Machine-learning estimates for materials that may not exist:

an ML model of a dielectric-dependent hybrid + spin-orbit coupling run on junction between Sr0.5Pb0.5Zr0.75Sn0.25O3 and PbTiO3 grown on SrTiO3(001) (remark: this method failed a lab check) finished: electron barrier from Sr0.5Pb0.5Zr0.75Sn0.25O3 into PbTiO3 = -1.5 eV
an ML model of a dielectric-dependent hybrid + spin-orbit coupling run on β-AlIn0.25Ga0.75O3/β-Al1.5In0.5O3 on β-Al1.5In0.25Ga0.25O3(010) (remark: this method failed a lab check) finished: electron barrier from β-AlIn0.25Ga0.75O3 into β-Al1.5In0.5O3 = 0.2 eV
an ML model of a dielectric-dependent hybrid + spin-orbit coupling run on junction between La0.5Bi0.5Ga0.5Y0.5O3 and Ba0.5Pb0.5SnO3 grown on NdScO3(001) (remark: this method failed a lab check) finished: electron barrier from La0.5Bi0.5Ga0.5Y0.5O3 into Ba0.5Pb0.5SnO3 = -1.6 eV
an ML model of a dielectric-dependent hybrid + spin-orbit coupling run on junction between KNb0.75Sb0.25O3 and KTaO3 grown on K0.5Na0.5Ta0.5Nb0.5O3(001) (remark: this method failed a lab check) finished: electron barrier from KNb0.75Sb0.25O3 into KTaO3 = 0.6 eV